About these data: all values are estimated by a machine-learned model of the named method and are neither calculated nor measured. Some random noise has been added.

If ML-predicted r2SCAN+rVV10 is used for Nb (110) on NbB (111) (CrB type) with a sheet density of 1.2e15 Cr atoms per cm² trapped beneath the film (remark: this method has passed no lab check, and failed one on pairs that react), the resulting separation energy per unit area (after relaxation, impurity kept on the side that minimizes the energy) is 4.7 J/m².
Using ML-predicted hybrid DFT (HSE06), we find that the binding energy of the complex for neutral pair from neutral constituents (energy released on pairing) for Co on Si's site next to interstitial Ni in zinc-blende SiGe (F-43m, an ordered alloy) is about 1.93 eV.
Q: What is the ML-predicted DFT (r2SCAN) energy of segregation (dopant at the optimal interface site minus dopant in the semiconductor) for an interface between Mo and Si (001) containing the Ge-on-Si substitution (remark: an idealized interface)? A: about 0.30 eV.
The ML-predicted DFT (r2SCAN) value of the interfacial segregation energy (energy at the preferred interface site, taking the semiconductor interior as zero) for the Hf_i defect at the buried interface of Ir (fcc)-covered Si (001) (remark: an idealized interface) is -3.64 eV.
The ML-predicted r2SCAN+rVV10 relaxed work of adhesion for a film of Au (001) on In$_{2}$O$_{3}$ (110) (bixbyite structure) with an amount of B equivalent to 0.56 ML at the interface (remark: this method failed a lab check: a work of adhesion's change between two substrates) is 1.45 J/m².
The binding energy (positive if they attract) (between neutral defects) for a defect pair of a substitutional Sc impurity at the Ga site and a substitutional Y impurity at the Ga site (ScGa–YGa) in zinc-blende gallium phosphide (F-43m), according to ML-predicted hybrid DFT (HSE06), is 0.1 eV.
Checked the ML-predicted r2SCAN+rVV10 work of adhesion (energy per area to part the interface into relaxed surfaces, leaving the impurity where the energy is lower) for an overlayer of TiN (001) on TiSi-terminated Ti$_{5}$Si$_{3}$ (0001) (Mn5Si3 type) with F at a coverage of 1/3 ML at the buried interface (remark: this method has passed no lab check, and failed one on pairs that react) and got 1.2 J/m².
ML-predicted DFT (r2SCAN) segregation energy per atom (most stable interface position minus a position inside the semiconductor) for an interstitial Au atom at the interface between La$_{5}$Si$_{3}$ and Ge (111) (remark: an idealized interface): -3.13 eV.
Applied to an interface holding S at 9.2 atoms per nm² between Pt (111) and YOF (0001) (rhombohedral oxyfluoride type) (remark: this method failed a lab check: a work of adhesion's change between two substrates), ML-predicted r2SCAN+rVV10 gives the relaxed separation work (lower of the values for leaving the impurity on the film or on the substrate) as 0.5 J/m².
[ML-predicted DFT (r2SCAN)] The best-site segregation energy for the a-Ho$_{2}$Si$_{2}$O$_{7}$/Si (001) interface with S substituting for Si (remark: an idealized interface; a learned potential made the glass) is -1.64 eV.
For a system consisting of the Nb_i-Zr_i complex in zinc-blende Si0.5Ge0.5 (F-43m, ordered alloy structure), the ML-predicted hybrid DFT (HSE06) binding energy E_b for neutral pair from neutral constituents (positive if bound) is about 1.3 eV.
Based on ML-predicted hybrid DFT (HSE06), the pairing energy for neutral defects (energy released on pairing) for a complex of a substitutional Se atom and a substitutional Se atom (Se_Ge–Se_Ge) in diamond-cubic germanium (Fd3̄m) is estimated at 1.4 eV.
Here the relaxed interfacial work of separation for an interface holding F at a coverage of 0.38 ML between Ir (111) and CaWO$_{4}$ (001) (scheelite type) (remark: this method failed a lab check: a work of adhesion's change between two substrates) is given by ML-predicted r2SCAN+rVV10 as about 1.33 J/m².
The ML-predicted hybrid DFT (HSE06) value of the binding energy E$_{b}$ (energy cost of separating the pair) for neutral pair from neutral constituents for a defect pair of a Ba dopant on a Hf site and a C interstitial in HfZrO$_{4}$ (Pc, chemically ordered alloy) is 3.16 eV.
The value we adopt for the ML-predicted hybrid DFT (HSE06) binding energy of the complex (neutral pair from neutral constituents, isolated defects minus complex) of a B interstitial next to Mg-site Hf (B_i–Hf_Mg) in rock salt magnesium oxide is 3.3 eV.
According to ML-predicted hybrid DFT (HSE06), the binding energy (positive means attraction) for neutral pair from neutral constituents for C on O's site next to interstitial Co in alpha-SnO (P4/nmm) equals 1.8 eV.
